Estimated by a model fitted to DFT

Within ML-predicted r²SCAN+rVV10, cubic Cs(110) on top of cubic VH₂(111) is found to have a work of separation of 0.63 J/m².